Estimated by a model fitted to DFT

Within ML-r2SCAN+rVV10, a low-temperature CrI$_{3}$(0001)/cubic SrF$_{2}$(111) stack is found to have a work per unit area to separate the interface into two free surfaces of 0.2 J/m².
Within ML-r2SCAN+rVV10, Pbcn Mo2C(010) on P63/mmc Os(0001) is found to have a work per unit area to separate the interface into two free surfaces of 5.4 J/m².
an orthorhombic ZrSi(010)/cubic ScPt(110) stack was studied in ML-r2SCAN+rVV10, where its work per unit area to separate the interface into two free surfaces equals 2.5 J/m².
a hexagonal YCu$_{5}$(11$\bar{2}$1)/hexagonal CaAgAs(10$\bar{1}$0) stack was studied in ML-r2SCAN+rVV10 (remark: this method failed a lab check: work of separation), where its work per unit area to separate the interface into two free surfaces equals 2.2 J/m².
Within ML-r2SCAN+rVV10, a monoclinic Hf$_{2}$Te(001)/cubic BN(110) stack (remark: this method failed a lab check: work of separation) is found to have a work per unit area to separate the interface into two free surfaces of 1.1 J/m².
a monoclinic Hf$_{2}$Te(100)/hexagonal MgB$_{2}$(10$\bar{1}$1) stack was studied in ML-r2SCAN+rVV10, where its work per unit area to separate the interface into two free surfaces equals 2 J/m².
Within ML-r2SCAN+rVV10, Cmc21 WP2(111) on Pm-3m YbHg(111) is found to have a work per unit area to separate the interface into two free surfaces of 2.3 J/m².
Within ML-r2SCAN+rVV10, a D8m W$_{5}$Si$_{3}$(100)/rhombohedral IrF$_{3}$(10$\bar{1}$1) stack (remark: this method failed a lab check: work of separation) is found to have a work per unit area to separate the interface into two free surfaces of 3.3 J/m².